Estimated by a model fitted to DFT

TiAlN₂ (001) (P4/mmm) [rock salt (100)] with a ZrSi₂ (021) (Cmcm) overlayer was studied in ML-predicted r²SCAN+rVV10, where its separation work equals 2.1 J/m2.
SrGa₄ (103) (I4/mmm) with a Zr₂Ni (101) (I4/mcm) overlayer was studied in ML-predicted r²SCAN+rVV10, where its separation work equals 2.7 J/m2.
Within ML-predicted r²SCAN+rVV10, Ba₂ZrO₄ (001) (I4/mmm) with an AgI (100) (F4̄3m) overlayer is found to have a separation work of 0.5 J/m2.
LaGaO₃ (100) (Pnma) with a TlInSe₂ (110) (I4/mcm) overlayer was studied in ML-predicted r²SCAN+rVV10, where its separation work equals 1 J/m2.
YPtSb (110) (F4̄3m) with a ZnSe (110) (F4̄3m) overlayer was studied in ML-predicted r²SCAN+rVV10, where its separation work equals 0.9 J/m2.
LiBr (110) (Fm3̄m) with an YGe₃ (001) (Cmcm) overlayer was studied in ML-predicted r²SCAN+rVV10 (remark: this method failed a lab check: work of separation), where its separation work equals 0.5 J/m2.
Ni (100) (Fm3̄m) with a TiGa₃ (001) (I4/mmm) overlayer was studied in ML-predicted r²SCAN+rVV10, where its separation work equals 4.2 J/m2.
Within ML-predicted r²SCAN+rVV10, Mo₂C (111) (Pbcn) with a TmIn₃ (110) (Pm3̄m) overlayer is found to have a separation work of 3.2 J/m2.
MgGeP₂ (110) (I4̄2d) with a PtSi (101) (Pnma) overlayer was studied in ML-predicted r²SCAN+rVV10 (remark: this method failed a lab check: work of separation), where its separation work equals 1.8 J/m2.
CdSnP₂ (110) (I4̄2d) with a ZrSi₂ (010) (Cmcm) overlayer was studied in ML-predicted r²SCAN+rVV10 (remark: this method failed a lab check: work of separation), where its separation work equals 2.1 J/m2.
Within ML-predicted r²SCAN+rVV10, Mo₂N (101) (I4₁/amd) with a Ta₂B (211) (I4/mcm) overlayer is found to have a separation work of 5.4 J/m2.
Within ML-predicted r²SCAN+rVV10, YRh₂ (110) (Fd3̄m) with a ZrN (100) (Fm3̄m) overlayer is found to have a separation work of 2.8 J/m2.
I4/mmm NbGa3(112) on R-3 MgPdF6(01-12) was studied in ML-predicted r²SCAN+rVV10 (remark: this method failed a lab check: work of separation), where its separation work equals 3 J/m2.
P213 PtAl(110) on P42/nmc Nb4O5(100) was studied in ML-predicted r²SCAN+rVV10, where its separation work equals 4.1 J/m2.
Si₂N₂O (100) (Cmc2₁) with a LaGa₂ (0001) (P6/mmm) overlayer was studied in ML-predicted r²SCAN+rVV10 (remark: this method failed a lab check: work of separation), where its separation work equals 4 J/m2.
Within ML-predicted r²SCAN+rVV10, BaSiN₂ (010) (Cmce) with a PrHg (110) (Pm3̄m) overlayer (remark: this method failed a lab check: work of separation) is found to have a separation work of 0.6 J/m2.